Machine-learning estimates, not calculations

[ML-hybrid DFT (HSE06)] fluorite-type calcium fluoride, Inᵢ diffusion, q = +3: migration barrier = 2.2 eV